Rough figures, taken from calculations and perturbed at random.

Density functional theory with approximate HSE puts the energy change on moving the impurity from bulk silicon to the interface for Al replacing Ge or Si at the interface between Si0.5Ge0.5 and the Si(001) substrate (1.69×10¹⁴ cm⁻²) (remark: the alloy is an ordered stand-in) at about -0.40 eV.
In the case of AlAs0.8125P0.1875/GaAs on GaAs(001), the conduction band offset Ec(GaAs) − Ec(AlAs0.8125P0.1875) from approximate HSE06 + spin-orbit coupling is -0.07 eV.
Note that the approximate HSE06 + spin-orbit coupling conduction band offset Ec(InP) − Ec(In0.375Ga0.625As0.75P0.25) for In0.375Ga0.625As0.75P0.25/InP on In0.25Ga0.75As(001) is 0.0 eV.
Q: What is the approximate HSE06 + spin-orbit coupling conduction band offset Ec(Al0.5625Ga0.4375As) − Ec(In0.1875Al0.8125P) for In0.1875Al0.8125P/Al0.5625Ga0.4375As on GaAs(001)? A: about 0.44 eV.
